{"compound": "a-Ta0.51Pb0.49Ox", "method": "ML-r2SCAN+rVV10", "remark": "a learned potential made the glass", "dens. [g/cm³]": 8.1}
{"compound": "Co–Fe–Si–B metallic glass (43 at.% Co, 21 at.% Fe, 17 at.% Si and 19 at.% B)", "method": "ML-r2SCAN", "remark": "a learned potential made the glass", "dens. [g/cm³]": 7.3}
{"compound": "Co–Hf–Ni–B metallic glass (52 at.% Co, 10 at.% Hf, 8 at.% Ni and 30 at.% B)", "method": "ML-r2SCAN", "remark": "a learned potential made the glass", "dens. [g/cm³]": 9.3}
{"compound": "Fe–Ti–Si metallic glass (33 at.% Fe, 32 at.% Ti and 35 at.% Si)", "method": "ML-r2SCAN", "remark": "a learned potential made the glass", "dens. [g/cm³]": 5.3}
{"compound": "a-Te0.58La0.29Ti0.13Ox", "method": "ML-r2SCAN+rVV10", "remark": "a learned potential made the glass", "dens. [g/cm³]": 5.5}
{"compound": "a-As–Sb–Se–S (26 at.% As, 22 at.% Sb, 30 at.% Se and 22 at.% S)", "method": "ML-r2SCAN+rVV10", "remark": "a learned potential made the glass", "dens. [g/cm³]": 4.5}
{"compound": "a-Si0.41K0.31B0.28Ox", "method": "ML-r2SCAN+rVV10", "remark": "a learned potential made the glass", "dens. [g/cm³]": 2.2}
{"compound": "a-Ti0.5La0.32P0.18Ox", "method": "ML-r2SCAN+rVV10", "remark": "a learned potential made the glass", "dens. [g/cm³]": 4.6}
{"compound": "Co–Hf–Sc metallic glass (63 at.% Co, 24 at.% Hf and 13 at.% Sc)", "method": "ML-r2SCAN", "remark": "a learned potential made the glass", "dens. [g/cm³]": 9.8}
{"compound": "a-La0.29Ti0.29Al0.23Ta0.19Ox", "method": "ML-r2SCAN+rVV10", "remark": "a learned potential made the glass", "dens. [g/cm³]": 5.5}
{"compound": "a-Ge–As–P–Te (35 at.% Ge, 26 at.% As, 10 at.% P and 29 at.% Te)", "method": "ML-r2SCAN+rVV10", "remark": "a learned potential made the glass", "dens. [g/cm³]": 5.1}
{"compound": "amorphous Ca49Si42Zr9 oxide", "method": "ML-r2SCAN+rVV10", "remark": "a learned potential made the glass", "dens. [g/cm³]": 3.1}
{"compound": "a-Ge–As–Sb–Se (20 at.% Ge, 19 at.% As, 29 at.% Sb and 32 at.% Se)", "method": "ML-r2SCAN+rVV10", "remark": "a learned potential made the glass", "dens. [g/cm³]": 5.2}
{"compound": "amorphous B49Si28N15Pt8 oxide", "method": "ML-r2SCAN+rVV10", "remark": "a learned potential made the glass", "dens. [g/cm³]": 2.7}
{"compound": "a-Si0.45Ti0.24Al0.22B0.09Ox", "method": "ML-r2SCAN+rVV10", "remark": "a learned potential made the glass", "dens. [g/cm³]": 2.6}
{"compound": "Zr–Si metallic glass (71 at.% Zr and 29 at.% Si)", "method": "ML-r2SCAN", "remark": "a learned potential made the glass", "dens. [g/cm³]": 5.9}
{"compound": "a-Ta0.68Zr0.23Si0.09Ox", "method": "ML-r2SCAN+rVV10", "remark": "a learned potential made the glass", "dens. [g/cm³]": 6.7}
{"compound": "amorphous La44Ga9Se47", "method": "ML-r2SCAN+rVV10", "remark": "a learned potential made the glass", "dens. [g/cm³]": 5.9}
{"compound": "amorphous scandium aluminum oxide (Al/(Sc+Al) = 0.49)", "method": "ML-r2SCAN+rVV10", "remark": "a learned potential made the glass", "dens. [g/cm³]": 3.5}
{"compound": "amorphous S42Ag34Al24 oxide", "method": "ML-r2SCAN+rVV10", "remark": "a learned potential made the glass", "dens. [g/cm³]": 4.1}
{"compound": "amorphous W9P7S44Te40", "method": "ML-r2SCAN+rVV10", "remark": "a learned potential made the glass", "dens. [g/cm³]": 4.3}
{"compound": "a-Ge–As–Se (12 at.% Ge, 56 at.% As and 32 at.% Se)", "method": "ML-r2SCAN+rVV10", "remark": "a learned potential made the glass", "dens. [g/cm³]": 4.6}
{"compound": "Hf–Fe metallic glass (61 at.% Hf and 39 at.% Fe)", "method": "ML-r2SCAN", "remark": "a learned potential made the glass", "dens. [g/cm³]": 12.6}
{"compound": "a-Si-Nb-Ca-O-N (cation ratio Si:Nb:Ca = 72:17:11, N/(N+O) = 0.47)", "method": "ML-r2SCAN+rVV10", "remark": "a learned potential made the glass", "dens. [g/cm³]": 3.3}